# Surrogate-model predictions for known or invented materials

According to ML-DFT-r2SCAN, crystalline BeCr on amorphous HfO2 with 4.5 O/nm² between them (remark: a learned potential made the glass; this method failed a lab check) has an effective work function (EWF) of 4.10 eV.